# Predictions of a model fitted to DFT

Crystal; Symmetry; Case; Method; Remark; Result
amorphous silicon-antimony-tellurium-sulfur (5 at.% Si, 15 at.% Sb, 63 at.% Te and 17 at.% S); -; -; ML-hybrid DFT (HSE06); a learned potential made the glass; estimated gap without tail states 1.35 eV
ZnTe2O5; P2_1/c, monoclinic; Zn on the Te site, in the growth limit that most favours this defect; ML-r2SCAN with HSE06 band edges; further charges may be stable; defect formation energy with EF halfway between the VBM and CBM 2.16 eV
RhOI; R3m, rhombohedral; -; ML-HSE06+D3; without LO-TO splitting; highest Γ-point phonon frequency 536 cm^-1
Ba3Lu2S6Br3Cl; P-1, triclinic; -; ML-hybrid DFT (HSE06); -; estimated band-gap energy 3.25 eV
Na2HfTe3(10-1) slab; C2/m, monoclinic; -; ML-DFT (r2SCAN); -; surface energy 0.28 J m-2
orthorhombic PtSi (101) on top of hexagonal TaB2 (0001); -; -; ML-r2SCAN+rVV10; this method failed a lab check; ideal work of separation (W_sep) 4.33 J m-2
Ti2TaC; P63/mmc; -; ML-DFT (r2SCAN); -; resistivity ρ at 300 K 37.0 μΩ-cm
In0.875Ga0.125As0.125P0.875/Al0.9375Ga0.0625As0.8125P0.1875 interface on a (001) GaAs substrate; -; -; ML-HSE06 + SOC; this method failed a lab check; valence band lineup (In0.875Ga0.125As0.125P0.875 measured from Al0.9375Ga0.0625As0.8125P0.1875) 0.34 eV
MgAl2Ge4O12; C2, monoclinic; -; ML-r2SCAN+U; -; effective hole mass 5.4 m_e
InxAl1−xN (x = 0.25)/InxAl1−xN (x = 0.1875) interface on a (10−10) In0.0625Al0.9375N substrate; -; -; ML-HSE06 + SOC; this method failed a lab check; conduction band lineup (In0.1875Al0.8125N measured from In0.25Al0.75N) 0.23 eV
rhombohedral Ba3Nb2O8 (0001)/hexagonal BN (0001) interface; -; -; ML-r2SCAN+rVV10 with HSE06 band edges; -; valence band lineup (Ba3Nb2O8 measured from BN) 1.05 eV
Zn2BiSbO6; R3, rhombohedral; -; ML-DFT (r2SCAN); -; estimated band-gap energy 2.86 eV
Mg3PtAu2; P4/mmm, tetragonal; -; ML-DFT (r2SCAN); -; estimated band-gap energy 0.00 eV
Nb6AsPSeN; Cmcm, orthorhombic; -; ML-DFT (r2SCAN); -; resistivity ρ at 300 K 78 μΩ-cm
CuAu (101)/C (110) (diamond structure) interface; -; -; ML-r2SCAN+rVV10 with HSE06 band edges; -; ΦBn 4.04 eV
cubic HfO2 (111)/hexagonal AlN (10-10) interface; -; -; ML-r2SCAN+rVV10 with HSE06 band edges; -; valence band lineup (HfO2 measured from AlN) -1.00 eV